Compound, Symmetry, Functional, vib. free energy (600 K) [meV atom⁻¹]
ordered Si0.5Ge0.5PdPtS6, P2/c, ML-r2SCAN+rVV10, -95
Cr3Zr2MoO9, C2/m, ML-r2SCAN+U, -38
BaAl2Ti2Se8, P-3, ML-r2SCAN meta-GGA, -179
TlTmTe2, R-3m, ML-r2SCAN+rVV10, -270
ZnMnSnO4, Imma, ML-r2SCAN+U, -56
FrCsTh4Sn2H6O2, C2, ML-r2SCAN+rVV10, -69
Sr8Ni4O15, C2/m, ML-r2SCAN meta-GGA, -75
Sc2In3BRh2, I2_12_12_1, ML-r2SCAN meta-GGA, -153
HfMg8Si3H4O18, Cmc2_1, ML-r2SCAN meta-GGA, 28
S2Ag2AsP, P2_1/c, ML-r2SCAN+rVV10, -178
CuPtAsO6, P-31c, ML-r2SCAN meta-GGA, -30
AgMg2GeTe4, I-42m, ML-r2SCAN+rVV10, -219